Estimated by a model fitted to DFT

estimated r2SCAN+rVV10 gives Sm$_{2}$O$_{2}$S(0001) (P$\bar{3}$m1) covered by C(111) (Fd$\bar{3}$m) a work of separation of 2.25 J/m².